| formula | space group | system | functional | remark | result |
|---|---|---|---|---|---|
| a-Al24.4La15.6O60 | - | - | ML-r²SCAN+rVV10 | a learned potential made the glass | per-atom formation energy -3.46 eV atom⁻¹ |
| Cd3TeSe2 | I-4m2 | N on Se's site | ML-r²SCAN with HSE06 band edges | further charges may be stable | E(0/−) - E_VBM 0.07 eV |
| Rh2GaAs | R-3m | - | ML-DFT-r2SCAN | - | shear modulus 51 GPa |
| NbRh3/AlGaSb2(001) | - | - | ML-r²SCAN with HSE06 band edges | this method failed a lab check | ΦBn 0.59 eV |
| amorphous Hf71Si29 oxynitride with 55% N | - | - | ML-DFT-r2SCAN | a learned potential made the glass | total dielectric constant (electronic + ionic) 19.3 |
| monolayer WSe2/ZrSiS interface | - | - | ML-r²SCAN+rVV10 | - | Wad (unrelaxed) 0.31 J/m2 |
| Ba2Pt3Ga5 | P-4m2 | - | ML-DFT-r2SCAN | - | shear modulus 20.7 GPa |
| (103)-oriented Sc2SiSe surface | P4/mmm | - | ML-DFT-PBEsol | - | work function φ 4.09 eV |
| AlSi6BP5N5 | P-3m1 | C_P | ML-r²SCAN with HSE06 band edges | further charges may be stable | E(+/0) - E_VBM 0.01 eV |
| Pd9Te8 | Fm-3m | - | ML-DFT-r2SCAN | - | shear modulus 17.9 GPa |
| AgAsS2 | Cc | - | ML-r²SCAN+rVV10 | - | average electron effective mass 0.65 m_0 |
| (102)-oriented OsRh2Fe surface | P4/mmm | - | an ML model of the study of adsorption in HSE06 (starting from r²SCAN's structures) | - | Ead of H using HSE06 -0.81 eV |